Property summary for Li2ZnGe0.95Si0.05: ML-estimated band-gap energy, 1.20 electronvolts.

Property summary for Si(SeO3)2: ML-estimated band-gap energy, 5.99 electronvolts.